Compound & Theory & E$_{v}$(Cs$_{2}$PtC$_{2}$) - E$_{v}$(Ca$_{2}$Si) [eV] \\
\hline
Cs$_{2}$PtC$_{2}$(11$\bar{2}$0)/Ca$_{2}$Si(001) heterojunction & ML-r2SCAN+rVV10 with HSE06 band edges & -1.19 \\